Output of a DFT surrogate for known or invented materials (not simulated directly).

We ran ML-RPBE on the (130) monoclinic Y₁₄Ge₇Bi₃Se₁₁ surface (space group Cm, no. 8) and found that its adsorption energy of CO calculated with the RPBE functional is -0.72 eV.
We ran an ML model of the study of adsorption in HSE06 (starting from r²SCAN's structures) on the (100) orthorhombic Na₂PdS₂ surface (space group Cmc2₁, no. 36) and found that its CO adsorption energy (HSE06) is -0.63 eV.
When the (112) surface of Sc5Mn8B6C7 (space group I4/mmm) is calculated with ML-r²SCAN, the r²SCAN adsorption energy of H is -1.03 eV.
We ran ML-RPBE on the (021) monoclinic La₃IrNSe surface (space group P2₁/m, no. 11) and found that its nitrogen adsorption energy calculated with the RPBE functional is -1.00 eV.
We ran an ML model of the study of adsorption in HSE06 (starting from r²SCAN's structures) on the (110) cubic PaRu₃B surface (space group Pm-3m, no. 221) and found that its DFT-HSE06 adsorption energy of atomic sulfur is -2.79 eV.
When the (101) orthorhombic Rh₈As surface (space group Cmcm, no. 63) is calculated with ML-RPBE, the oxygen adsorption energy calculated with the RPBE functional is 0.55 eV.
We ran ML-RPBE on the (110) surface of Pd8Au2In (space group C2/m) and found that its adsorption energy of OOH calculated with the RPBE functional is 3.97 eV.
We ran an ML model of the study of adsorption in HSE06+D4 (starting from r²SCAN's structures) on the (010) orthorhombic Ho₂S₃ surface (space group Fddd, no. 70) and found that its H₂O adsorption energy (HSE06+D4) is -1.09 eV.
When the (101) orthorhombic ZrKP surface (space group Pnma, no. 62) is calculated with ML-RPBE, the hydrogen adsorption energy calculated with the RPBE functional is -0.60 eV.
When the (100) orthorhombic Sn₂TeSe surface (space group Pmc2₁, no. 26) is calculated with ML-RPBE, the carbon adsorption energy calculated with the RPBE functional is 4.80 eV.
We ran ML-RPBE on the (10-13) hexagonal Zr₂TaMoC₄ surface (space group P6₃/mmc, no. 194) and found that its hydrogen adsorption energy calculated with the RPBE functional is -0.88 eV.
We ran an ML model of the study of adsorption in HSE06 (starting from r²SCAN+rVV10's structures) on the (010) orthorhombic Sr₂MgSbAs surface (space group Cmc2₁, no. 36) and found that its DFT-HSE06 adsorption energy of atomic oxygen is 0.14 eV.
We ran ML-r²SCAN on the (001) orthorhombic Ca₂LaAg₄ surface (space group Immm, no. 71) and found that its CH₃ adsorption energy using the regularized-restored SCAN (r²SCAN) functional is 0.23 eV.
When the (11-22) surface of Na2Cr5S9 (space group P63mc) is calculated with an ML model of the study of adsorption in HSE06 (starting from r²SCAN's structures), the DFT-HSE06 adsorption energy of atomic hydrogen is -0.47 eV.
When the (10-1) monoclinic BaLaN₄ surface (space group C2, no. 5) is calculated with an ML model of the study of adsorption in HSE06+D4 (starting from r²SCAN's structures), the HSE06+D4 adsorption energy of hydrogen is -0.19 eV.
When the (0001) rhombohedral ScTi₆Sn₄ surface (space group R-3m, no. 166) is calculated with ML-RPBE, the nitrogen adsorption energy calculated with the RPBE functional is -2.56 eV.